Surrogate-model predictions

ML-predicted r²SCAN+rVV10 predicts that I4/mcm Hf2Ge(112) grown on P-31c Ti3O(10-10) has an ideal work of separation of 3.71 J/m².
ML-predicted r²SCAN+rVV10 gives Cmce Ga(111) on Pm-3m NdZn(110) an ideal work of separation of 2.18 J/m².
ML-predicted r²SCAN+rVV10 predicts that Fd-3m HfMo2(110) on Fm-3m Na2O(110) (remark: this method failed a lab check: work of separation) has an ideal work of separation of 2.28 J/m².
ML-predicted r²SCAN+rVV10 predicts that P21/c Co2Al9(001) on P63/mmc Na3As(0001) (remark: this method failed a lab check: work of separation) has an ideal work of separation of 1 J/m².